Properties predicted by machine learning for known or invented materials

ML-r²SCAN run on Al4Co6Ni9Sb (space group Immm) finished: average sound velocity = 3.73 km/s
ML-r²SCAN run on NiHfTi2S6 (space group Cm) finished: Young modulus = 104 GPa
ML-r²SCAN run on AsCoNb (space group No. 62) finished: T_ord (mean field) = 438 K
ML-r2SCAN+rVV10 run on GeLu4S3 (space group No. 139) finished: resistivity–mean free path product along the best axis = 16.4 ×10⁻¹⁶ Ω m²
ML-r²SCAN run on Al9Ca2Ga18Nb6Y (space group No. 164) finished: solar absorptance of an opaque sample = 42.8 %
ML-r2SCAN+rVV10 run on AlAsGe (space group No. 156), at 300 kelvin finished: four-phonon percentage of the total scattering rate of heat-carrying phonons = 9.2
ML-r2SCAN+rVV10 run on Br6Fr2InTl (space group No. 225) finished: electron density-of-states effective mass = 0.58 m_e
ML-r²SCAN run on Co6GaOs (space group No. 187) finished: spin polarization at the Fermi level = -54 %
ML-r²SCAN run on Ag8Bi3InMg24Sc8 (space group No. 12) finished: absorption cross section per unit volume of a small sphere in water from 700 to 1350 nm = 4.65 μm²/μm³
ML-r²SCAN run on LaSc2Au4Zn (space group P4/nmm) finished: ρλ figure of merit along the worst transport axis = 24.9 ×10⁻¹⁶ Ω m²
ML-r²SCAN run on Sc8Co2Sn (space group C2/m) finished: imaginary dielectric function ε_2 (interband only) at 0.5 eV = 52
ML-r²SCAN run on CaMgZnF6 (space group P-31c) finished: minimum lattice thermal conductivity = 1.28 W/mK